Estimates, from a fitted model

Table. ML-estimated linear thermal expansion coefficient [ppm/K].
Ba-Cd compound BaCd₂: 21.3
sodium dysprosium selenide NaDySe₂: 17.3
Cu₃Fe₂₀B₆C₆: 10.3
Sr2GdNbO6: 8.4
LiAlCu: 21.7
La-Nd compound La₀.₈Nd₀.₂: 8.4
TlSeI: 30.5
iron ruthenium oxide Fe₂Ru₄O₁₁: 6.9
tin nitride SnN: 10.7
PO2: 22.8
RbSiTeO₅: 10.1
Mo-W compound Mo₀.₉₉W₀.₀₁: 5.1
MgCoGeO4: 9.0
gold selenide Au₂Se₃: 15.5
sodium gallium hydride Na₄GaH₇: 34.6
hafnium zirconium carbide Hf₁₃Zr₈C₂₁: 7.1